Machine-learning estimates, not calculations

Task: estimate the ML-predicted hybrid DFT (HSE06) result for a nearest-neighbor W_Ge–Sc_Ge pair in rutile germanium dioxide.
Answer: binding energy E_b (isolated defects minus complex) for neutral pair from neutral constituents 3.5 eV

Q: What does estimated hybrid DFT (HSE06) give for a nearest-neighbor Fe_i–Re_C pair in diamond (carbon)?
A: The binding energy E_b (isolated defects minus complex) for (Re_C–Fe_i)^•• formed from Re_C^• + Fe_i^• is 0.57 eV.

Task: estimate the surrogate hybrid DFT (HSE06) result for O on N's site next to Ta on Si's site in Si2N2O (Cmc21).
Answer: binding energy E_b (isolated defects minus complex) for (O_N–Ta_Si)^• formed from O_N^• + Ta_Si^× 0.92 eV

Task: estimate the estimated hybrid DFT (HSE06) result for a nearest-neighbor F_i–C_O pair in alpha-tin monoxide (P4/nmm).
Answer: binding energy E_b (isolated defects minus complex) for (C_O–F_i)^••• formed from C_O^•••• + F_i′ 1.68 eV

Task: estimate the ML-hybrid DFT (HSE06) result for a nearest-neighbor Ca_Mo–C_Mo pair in 2H-molybdenum disulfide.
Answer: binding energy E_b (isolated defects minus complex) for (C_Mo–Ca_Mo)′′ formed from C_Mo′ + Ca_Mo′ 1.23 eV

Q: What does ML-predicted hybrid DFT (HSE06) give for a nearest-neighbor P_Si–Cr_Si pair in silicon?
A: The binding energy E_b (isolated defects minus complex) for (Cr_Si–P_Si)^• formed from Cr_Si^× + P_Si^• is 0.49 eV.

Task: estimate the ML-predicted hybrid DFT (HSE06) result for Sc on Hf's site next to interstitial Si in HfSiO4 (I41/amd).
Answer: binding energy E_b (isolated defects minus complex) for (Sc_Hf–Si_i)′′′ formed from Sc_Hf′ + Si_i′′ -0.41 eV

Task: estimate the surrogate hybrid DFT (HSE06) result for a nearest-neighbor Na_i–Mo_In pair in indium phosphide.
Answer: binding energy E_b (isolated defects minus complex) for (Mo_In–Na_i)^• formed from Mo_In^× + Na_i^• 0.18 eV

Q: What does ML-estimated hybrid DFT (HSE06) give for In on Hf's site next to Se on O's site in monoclinic HfO2 (P21/c)?
A: The binding energy E_b (isolated defects minus complex) for Fermi level in the middle of the gap is 0.56 eV.

Q: What does ML-estimated hybrid DFT (HSE06) give for C on Ga's site next to interstitial Ga in beta-Ga2O3 (C2/m)?
A: The binding energy E_b (isolated defects minus complex) for (C_Ga–Ga_i)^• formed from C_Ga^• + Ga_i^• + e⁻ is 2.96 eV.

Q: What does ML-hybrid DFT (HSE06) give for a nearest-neighbor Cl_i–V_As pair in gallium arsenide?
A: The binding energy E_b (isolated defects minus complex) for Fermi level at the conduction band minimum is 1.42 eV.

Task: estimate the ML-hybrid DFT (HSE06) result for a nearest-neighbor Co_i–V_O pair in baddeleyite (zirconia).
Answer: binding energy E_b (isolated defects minus complex) for Fermi level at the conduction band minimum 1.12 eV